cubic CuBr(100)/cubic Ge(100) heterointerface; ML-r²SCAN+rVV10 with HSE06 band edges; valence offset (film less substrate) -0.92 eV
hexagonal CaIn$_2$P$_2$(0001)/monoclinic PbTi$_3$O$_7$(001) heterointerface; ML-r²SCAN+rVV10 with HSE06 band edges; valence offset (film less substrate) 2.45 eV
half-Heusler NdPdBi(110)/tetragonal CdSnP$_2$(100) heterointerface; ML-r²SCAN+rVV10 with HSE06 band edges (remark: 4f levels left out); valence offset (film less substrate) 0.97 eV
rhombohedral MgCN$_2$(11$\bar{2}$0)/TiO$_2$(101) (I4$_1$/amd) heterointerface; ML-r²SCAN+rVV10 with HSE06 band edges; valence offset (film less substrate) 1.72 eV
orthorhombic Ge$_2$ON$_2$(010)/hexagonal BeO(10$\bar{1}$0) heterointerface; ML-r²SCAN+rVV10 with HSE06 band edges; valence offset (film less substrate) 1.48 eV
rhombohedral SrZrN$_2$(10$\bar{1}$4)/rhombohedral NaHF$_2$(01$\bar{1}$2) heterointerface; ML-r²SCAN+rVV10 with HSE06 band edges; valence offset (film less substrate) 6.63 eV
cubic CsPbBr$_3$(110)/cubic PbF$_2$(110) heterointerface, lattice match 2; ML-r²SCAN+rVV10 with HSE06 band edges; valence offset (film less substrate) 2.86 eV
Pnma SrCaSn(100) on R-3m CuAlO2(01-12); ML-r²SCAN+rVV10 with HSE06 band edges; valence offset (film less substrate) 2.80 eV
P4/nmm Bi2OS2(001) on Pn-3m Cu2O(110); ML-r²SCAN+rVV10 with HSE06 band edges; valence offset (film less substrate) -0.58 eV
Pbcn CaB2O4(001) on R-3 BaSnF6(11-20); ML-r²SCAN+rVV10 with HSE06 band edges; valence offset (film less substrate) 3.50 eV
rhombohedral RbHoS$_2$(0001)/trigonal Er$_2$O$_2$Se(0001) heterointerface; ML-r²SCAN+rVV10 with HSE06 band edges (remark: 4f levels left out); valence offset (film less substrate) 2.47 eV
I41/amd In2S3(001) on P42/nmc ZrO2(100); ML-r²SCAN+rVV10 with HSE06 band edges; valence offset (film less substrate) 1.59 eV
trigonal CaZn$_2$As$_2$(0001)/cubic ZrO$_2$(111) heterointerface; ML-r²SCAN+rVV10 with HSE06 band edges; valence offset (film less substrate) 4.09 eV
rhombohedral Sb$_2$Te$_3$(0001)/cubic SrTiO$_3$(110) heterointerface, lattice match 3; ML-r²SCAN+rVV10 with HSE06 band edges; valence offset (film less substrate) 2.25 eV
B1 KF(100)/cuprite Cu$_2$O(110) heterointerface; ML-r²SCAN+rVV10 with HSE06 band edges; valence offset (film less substrate) -4.57 eV
R-3c AlF3(01-12) on Fd-3m Ge(100); ML-r²SCAN+rVV10 with HSE06 band edges; valence offset (film less substrate) -7.25 eV
P-31m SrSb2O6(10-12) on I-42d CuGaSe2(110), fit 2; ML-r²SCAN+rVV10 with HSE06 band edges; valence offset (film less substrate) -3.48 eV
α-CaF$_2$(110)/trigonal GeO$_2$(10$\bar{1}$0) heterointerface; ML-r²SCAN+rVV10 with HSE06 band edges; valence offset (film less substrate) -1.13 eV
tetragonal HgCdTe$_2$(112) [zincblende (110)]/hexagonal WSe$_2$(0001) heterointerface; ML-r²SCAN+rVV10 with HSE06 band edges; valence offset (film less substrate) -0.02 eV
scheelite-type CaWO$_4$(001)/rhombohedral YI$_3$(0001) heterointerface; ML-r²SCAN+rVV10 with HSE06 band edges; valence offset (film less substrate) -1.72 eV
orthorhombic Ag$_2$O$_3$(110)/orthorhombic CdP$_2$(010) heterointerface; ML-r²SCAN+rVV10 with HSE06 band edges; valence offset (film less substrate) -0.89 eV
Pnma YScO3(110) on Fd-3m C(111); ML-r²SCAN+rVV10 with HSE06 band edges; valence offset (film less substrate) -1.58 eV
monoclinic Y$_2$SiO$_5$(11$\bar{1}$)/cubic Si(100) heterointerface, lattice match 2; ML-r²SCAN+rVV10 with HSE06 band edges; valence offset (film less substrate) -3.98 eV
cubic Y$_2$O$_3$(110)/tetragonal MgF$_2$(100) heterointerface, lattice match 2; ML-r²SCAN+rVV10 with HSE06 band edges; valence offset (film less substrate) 3.59 eV
orthorhombic perovskite NaMgF$_3$(001)/orthorhombic Bi$_2$GeO$_5$(100) heterointerface, lattice match 2; ML-r²SCAN+rVV10 with HSE06 band edges; valence offset (film less substrate) -2.72 eV
R-3c Al2O3(0001) on P4/nmm ThOSe(001); ML-r²SCAN+rVV10 with HSE06 band edges; valence offset (film less substrate) -1.07 eV
C2/c SrAl4O7(100) on I-42m Cu2CdGeSe4(001); ML-r²SCAN+rVV10 with HSE06 band edges; valence offset (film less substrate) -2.16 eV
rhombohedral Ba$_3$Nb$_2$O$_8$(01$\bar{1}$2)/cubic GaAs(110) heterointerface; ML-r²SCAN+rVV10 with HSE06 band edges; valence offset (film less substrate) -3.56 eV
Fdd2 Ag2O3(010) on Ibam SiS2(010); ML-r²SCAN+rVV10 with HSE06 band edges; valence offset (film less substrate) 0.01 eV
cubic PbTiO$_3$(100)/monoclinic Ga$_2$O$_3$(100) heterointerface; ML-r²SCAN+rVV10 with HSE06 band edges; valence offset (film less substrate) 1.21 eV
orthorhombic CaSnO$_3$(010)/cubic ZnFe$_2$O$_4$(110) heterointerface; ML-r²SCAN+rVV10 with HSE06 band edges; valence offset (film less substrate) -1.11 eV
trigonal MgCl$_2$(0001)/rhombohedral LaAlO$_3$(01$\bar{1}$2) heterointerface, lattice match 3; ML-r²SCAN+rVV10 with HSE06 band edges; valence offset (film less substrate) -3.64 eV